ML-r2SCAN with HSE06 band edges gives a Ti2N/Ga2AsSb (110) stack (remark: this method failed a lab check) an electron barrier of 0.07 eV.

ML-HSE06 hybrid DFT predicts that ordered Na0.25Rb0.75O (space group Pm-3n) has an energy of formation of -0.87 eV per atom.

an ML model of the study of adsorption in HSE06 (starting from r2SCAN's structures) predicts that the (310) surface of YPtSn2 (space group Cmcm) has an adsorption energy of F by HSE06 of -1.79 eV.

ML-r2SCAN meta-GGA predicts that Ca4Pd4Ge3 (space group C2/c) has an energy of formation of -0.81 eV per atom.

ML-r2SCAN meta-GGA gives the (0001) surface of CaCuHf2O6 (space group R3) a surface energy of 0.93 J/m².

ML-r2SCAN+rVV10 predicts that CsHf4H5 (space group Immm) has an energy of formation of -0.35 eV per atom.

ML-r2SCAN+rVV10 predicts that C30H26VSr4O4S2 (space group P-1) has an estimated band gap of 1.42 eV.

ML-r2SCAN+U predicts that the (10-1) surface of Sc9MnFe4SiO22 (space group P2_1/m) (from the bulk band edges) has an ionization potential of 4.36 eV.